At the ML-r²SCAN+rVV10 with HSE06 band edges level, Gd3BiO3(001) (C2/m) covered by CaAgP(0001) (P-62m) (remark: 4f levels left out) shows a valence band offset ΔE_v (positive if lower in the substrate) of -0.31 eV.

At the ML-r²SCAN+U level, the (100) surface of NiTcSb2O6 (C2/c) shows a surface energy σ of 0.55 J/m².

At the ML-r²SCAN+rVV10 level, Cu16 Sc7 Se2 Te21 (No. 12) shows a compression modulus of 45.5 GPa.

According to ML-r2SCAN meta-GGA, As1 Ce1 Co1 (No. 216) has an E_f of -0.76 eV atom⁻¹.

At the ML-r²SCAN+rVV10 level, alpha-Ti(HAsO4)2·H2O shows an effective mass of electrons of 6.1 m₀.

At the ML-PBEsol+U, on the structure from r²SCAN+U level, TbNi(SO4)(OH)3 (C2221) shows an optical dielectric constant of 3.24.

According to ML-r²SCAN+rVV10, Cu3Au(111) on BaF2(111) (fluorite structure) (remark: this method failed a lab check) has a work of separation of 0.48 J/m².

At the ML-r²SCAN+rVV10 with HSE06 band edges level, Ca(111) (Fm-3m) on a Sr3V2O8(0001) (R-3m) substrate (remark: this method failed a lab check) shows an n-type SBH of 0.42 eV.

At the ML-r2SCAN meta-GGA level, B4 C2 La1 Th1 (No. 107) shows a ħω_p (r²SCAN) of 4.05 eV.

At the ML-r2SCAN meta-GGA level, Mg3 Sr1 Te4 (No. 156) shows a mean linear CTE at 300 K of 8.1 ppm/°C.

According to an ML model of a learned potential, melt-quenched amorphous Ga5Te69Se26 has a ρ of 5.44 g/cm3.

According to ML-HSE06 hybrid DFT, O7 Sn2 Sr1 Zr1(11-20) surface (No. 156) (from the bulk band edges) has an ionization energy of 7.86 eV.

According to ML-r2SCAN meta-GGA, Cu1 Ge1 Ni1 S4 (No. 74) has a resistivity ρ at 300 K of 65 uOhm cm.

According to ML-r2SCAN meta-GGA, Pd2 Sn2 Te2 Y1 (No. 10) has a predicted energy band gap of 0.00 eV.

At the ML-HSE06 hybrid DFT level, F7 Fr3 Os1 (No. 87) shows a predicted energy band gap of 2.39 eV.

According to ML-r2SCAN meta-GGA, Sb1 Se1 Tl1(210) surface (No. 62) has a surface energy σ of 0.23 J/m².